Task: estimate the ML-r2SCAN+rVV10 result for C₁₁H₉AlS₂ (No. 2).
Answer: ΔH_f -0.05 eV atom⁻¹

Task: estimate the ML-r2SCAN+rVV10 result for Mg₂(SeO₄)Se (No. 14).
Answer: ΔH_f -1.81 eV atom⁻¹